At the ML-r2SCAN level, Co₃Hf deposited on a-HfSiO₄ (remark: a learned potential made the glass) shows an unrelaxed work of separation of 2.0 J/m².
At the ML-r2SCAN level, Tc3Pd on amorphous ZrO2 (remark: a learned potential made the glass) shows an unrelaxed work of separation of 2.0 J/m².
At the ML-r2SCAN level, Sb₃Sc deposited on a-ZrO₂ (remark: a learned potential made the glass) shows an unrelaxed work of separation of 1.7 J/m².
According to ML-r2SCAN, CrAu deposited on a-ZrO₂ (remark: a learned potential made the glass) has an unrelaxed work of separation of 1.6 J/m².
At the ML-r2SCAN level, crystalline Zr deposited on a-HfSiO₄, interfacial oxygen 7 nm⁻² (remark: a learned potential made the glass) shows an unrelaxed work of separation of 1.9 J/m².
At the ML-r2SCAN level, Ag₃Cr deposited on a-Al₂O₃ (remark: a learned potential made the glass) shows an unrelaxed work of separation of 0.8 J/m².
According to ML-r2SCAN, crystalline MoAlN₂ deposited on a-ZrO₂, interfacial oxygen 7 nm⁻² (remark: a learned potential made the glass) has an unrelaxed work of separation of 4.3 J/m².
According to ML-r2SCAN, crystalline Hf₃NiN₄ deposited on a-Al₂O₃ (remark: a learned potential made the glass) has an unrelaxed work of separation of 1.4 J/m².
At the ML-r2SCAN level, crystalline Mo₃TiN₄ deposited on a-ZrO₂ (remark: a learned potential made the glass) shows an unrelaxed work of separation of 2.2 J/m².
At the ML-r2SCAN level, Cd₃Mo deposited on a-Al₂O₃ (remark: a learned potential made the glass) shows an unrelaxed work of separation of 0.6 J/m².
At the ML-r2SCAN level, largely disordered Sc₃Os deposited on a-Al₂O₃ (remark: a learned potential made the glass) shows an unrelaxed work of separation of 4.5 J/m².
At the ML-r2SCAN level, crystalline Mo₃Mg deposited on a-Al₂O₃, interfacial oxygen 7 nm⁻² (remark: a learned potential made the glass) shows an unrelaxed work of separation of 2.3 J/m².
At the ML-r2SCAN level, crystalline VMoN2 on amorphous Al2O3 with 7 O/nm² between them (remark: a learned potential made the glass) shows an unrelaxed work of separation of 2.8 J/m².
According to ML-r2SCAN, crystalline CuIr deposited on a-Al₂O₃ (remark: a learned potential made the glass) has an unrelaxed work of separation of 1.2 J/m².
At the ML-r2SCAN level, La3Ta on amorphous HfO2 with 4.5 O/nm² between them (remark: a learned potential made the glass) shows an unrelaxed work of separation of 3.4 J/m².
At the ML-r2SCAN level, RuW deposited on a-HfO₂, interfacial oxygen 2 nm⁻² (remark: a learned potential made the glass) shows an unrelaxed work of separation of 2.8 J/m².
At the ML-r2SCAN level, largely disordered RuSc on amorphous ZrO2 with 4.5 O/nm² between them (remark: a learned potential made the glass) shows an unrelaxed work of separation of 4.6 J/m².
According to ML-r2SCAN, AuW on amorphous Al2O3 (remark: a learned potential made the glass) has an unrelaxed work of separation of 0.8 J/m².
According to ML-r2SCAN, crystalline Y₃Zr deposited on a-Al₂O₃ (remark: a learned potential made the glass) has an unrelaxed work of separation of 4.4 J/m².
At the ML-r2SCAN level, crystalline Rh deposited on a-ZrO₂, interfacial oxygen 2 nm⁻² (remark: a learned potential made the glass) shows an unrelaxed work of separation of 1.8 J/m².
At the ML-r2SCAN level, GaLa on amorphous HfSiO4 (remark: a learned potential made the glass) shows an unrelaxed work of separation of 2.1 J/m².
According to ML-r2SCAN, Lu₃Ba deposited on a-Al₂O₃ (remark: a learned potential made the glass) has an unrelaxed work of separation of 3.1 J/m².
At the ML-r2SCAN level, crystalline TaYN₂ deposited on a-HfO₂, interfacial oxygen 4.5 nm⁻² (remark: a learned potential made the glass) shows an unrelaxed work of separation of 4.5 J/m².
At the ML-r2SCAN level, Ir₃Ru deposited on a-SiO₂ (remark: a learned potential made the glass) shows an unrelaxed work of separation of 0.7 J/m².